Task: estimate the ML-r²SCAN with HSE06 band edges result for the BeTe(001)–ZrAg interface (remark: this method failed a lab check).
Answer: electron injection barrier 1.5 eV

Task: estimate the ML-r²SCAN with HSE06 band edges result for the H-terminated diamond(111)–Na interface (remark: this method failed a lab check).
Answer: electron injection barrier 4.0 eV

Task: estimate the ML-r²SCAN with HSE06 band edges result for the GaSb(001)–Fe₂P interface (remark: this method failed a lab check).
Answer: electron injection barrier 0.4 eV

Task: estimate the ML-r²SCAN with HSE06 band edges result for PdCu3 on CdSe(0001) (remark: this method failed a lab check).
Answer: electron injection barrier 0.0 eV

Task: estimate the ML-r²SCAN with HSE06 band edges result for the GaP(001)–InP₃ interface (remark: this method failed a lab check).
Answer: electron injection barrier 1.2 eV

Q: What does ML-r²SCAN with HSE06 band edges give for La2Ni3 on CdTe(001) (remark: this method failed a lab check)?
A: The electron injection barrier is -0.1 eV.

Task: estimate the ML-r²SCAN with HSE06 band edges result for the AlP(110)–OsB₂ interface (remark: this method failed a lab check).
Answer: electron injection barrier 0.6 eV

Q: What does ML-r²SCAN with HSE06 band edges give for the AlGaN₂(0001̄)–NbZn₃ interface (remark: this method failed a lab check)?
A: The electron injection barrier is 2.5 eV.

Q: What does ML-r²SCAN with HSE06 band edges give for the diamond(001)–RhPb interface (remark: this method failed a lab check)?
A: The electron injection barrier is 4.4 eV.

Task: estimate the ML-r²SCAN with HSE06 band edges result for the BeTe(110)–YC₂ interface (remark: this method failed a lab check).
Answer: electron injection barrier 1.4 eV

Task: estimate the ML-r²SCAN with HSE06 band edges result for ScPt3 on AlGaAs2(110) (remark: this method failed a lab check).
Answer: electron injection barrier 0.9 eV

Q: What does ML-r²SCAN with HSE06 band edges give for Mg2Y on 3C-SiC(110) (remark: this method failed a lab check)?
A: The electron injection barrier is 0.6 eV.

Task: estimate the ML-r²SCAN with HSE06 band edges result for the N-terminated diamond(110)–VRh₃ interface (remark: this method failed a lab check).
Answer: electron injection barrier 2.6 eV

Q: What does ML-r²SCAN with HSE06 band edges give for HfGe on GaN(10-10) (remark: this method failed a lab check)?
A: The electron injection barrier is 0.6 eV.

Q: What does ML-r²SCAN with HSE06 band edges give for YSi on AlGaN2(10-10) (remark: this method failed a lab check)?
A: The electron injection barrier is 1.8 eV.

Q: What does ML-r²SCAN with HSE06 band edges give for the CdTe(001)–WB₂ interface (remark: this method failed a lab check)?
A: The electron injection barrier is 0.3 eV.

Q: What does ML-r²SCAN with HSE06 band edges give for the Si(111)–Mo₃Ga interface (remark: this method failed a lab check)?
A: The electron injection barrier is 0.5 eV.

Task: estimate the ML-r²SCAN with HSE06 band edges result for Pt2Ga3 on ZnS(001) (remark: this method failed a lab check).
Answer: electron injection barrier 1.5 eV

Q: What does ML-r²SCAN with HSE06 band edges give for MoAl5 on InP(001) (remark: this method failed a lab check)?
A: The electron injection barrier is 0.2 eV.

Task: estimate the ML-r²SCAN with HSE06 band edges result for HfRh on α-Ga2O3(0001) (remark: this method failed a lab check).
Answer: electron injection barrier 0.2 eV

Task: estimate the ML-r²SCAN with HSE06 band edges result for the Si(111)–RhO₂ interface, with Te segregated at the interface (remark: this method failed a lab check).
Answer: electron injection barrier 0.4 eV

Q: What does ML-r²SCAN with HSE06 band edges give for the In₂AsP(110)–FeAl interface (remark: this method failed a lab check)?
A: The electron injection barrier is -0.2 eV.

Task: estimate the ML-r²SCAN with HSE06 band edges result for the ZnO(0001̄)–Ta₂Co interface (remark: this method failed a lab check).
Answer: electron injection barrier 0.1 eV

Q: What does ML-r²SCAN with HSE06 band edges give for the Ge(110)–TaB₂ interface (remark: this method failed a lab check)?
A: The electron injection barrier is 0.5 eV.

Task: estimate the ML-r²SCAN with HSE06 band edges result for the ZnO(101̄0)–V₂AlC interface (remark: this method failed a lab check).
Answer: electron injection barrier -0.2 eV

Q: What does ML-r²SCAN with HSE06 band edges give for the Si(110)–SrVO₃ interface, with P segregated at the interface (remark: this method failed a lab check)?
A: The electron injection barrier is 0.4 eV.

Task: estimate the ML-r²SCAN with HSE06 band edges result for the In₂AsP(001)–Ti₂N interface (remark: this method failed a lab check).
Answer: electron injection barrier 0.0 eV

Task: estimate the ML-r²SCAN with HSE06 band edges result for HfZn2 on c-BN(001) (remark: this method failed a lab check).
Answer: electron injection barrier 3.1 eV

Q: What does ML-r²SCAN with HSE06 band edges give for the GaAs(110)–VNi₂ interface (remark: this method failed a lab check)?
A: The electron injection barrier is 0.5 eV.

Q: What does ML-r²SCAN with HSE06 band edges give for the InGaAs₂(110)–ZrIr₂ interface (remark: this method failed a lab check)?
A: The electron injection barrier is -0.2 eV.

Q: What does ML-r²SCAN with HSE06 band edges give for the Ga₂AsSb(001)–La₂Sn₅ interface (remark: this method failed a lab check)?
A: The electron injection barrier is -0.1 eV.

Task: estimate the ML-r²SCAN with HSE06 band edges result for the Si(111)–NbAl₃ interface, with Y segregated at the interface (remark: this method failed a lab check).
Answer: electron injection barrier 0.4 eV